## AgGaSn in P4/nmm
ML-r2SCAN results
ε2^inter(1.25 eV): 47.7

## SrPt2GaSi in P4/nmm
ML-r2SCAN results
ε2^inter(1.25 eV): 24.4

## BiAs2Ga in Pm
ML-r²SCAN+rVV10 results
ε2^inter(1.25 eV): 10.2

## YNi4Ge in Cmmm
ML-r2SCAN results
ε2^inter(1.25 eV): 30.6

## Al3Ni12AuN4 in P31m
ML-r²SCAN+rVV10 results
ε2^inter(1.25 eV): 21.9

## YSc2Cu6 in P6/mmm
ML-r2SCAN results
ε2^inter(1.25 eV): 29.8

## TmPd2Ta2 in I4/mmm
ML-r2SCAN results
ε2^inter(1.25 eV): 27.1

## MgAu7Al2 in Pm-3m
ML-r2SCAN results
ε2^inter(1.25 eV): 20.8

## ZrZn8Cr3Pd12 in P4/mmm
ML-r2SCAN results
ε2^inter(1.25 eV): 35.3

## Nb5FePt3W3 in P-62m
ML-r2SCAN results
ε2^inter(1.25 eV): 44.7

## Mg8PdZn2 in C2/m
ML-r2SCAN results
ε2^inter(1.25 eV): 40.4

## KBiSn2Se4 in P2/m
ML-r²SCAN+rVV10 results
ε2^inter(1.25 eV): 10.6

## Li9Pa3Al12Cu6O8 in C2/m
ML-r2SCAN results
ε2^inter(1.25 eV): 21.2

## Zr2AlZnGa2 in I4/mmm
ML-r2SCAN results
ε2^inter(1.25 eV): 21.9

## SrPd8Ga4 in I4/mmm
ML-r2SCAN results
ε2^inter(1.25 eV): 26.3

## SrMg2K2 in P4/nmm
ML-r2SCAN results
ε2^inter(1.25 eV): 9.3